Compound, Space group, Functional, Result
tetragonal ZrMnFe₂, "I-4m2, #119", ML-DFT-r2SCAN, net moment 1.632 μB per atom
monoclinic Cu₂CdGa₂O₆, "P2₁/c, #14", ML-DFT-r2SCAN, volume 11.6 Å³ per atom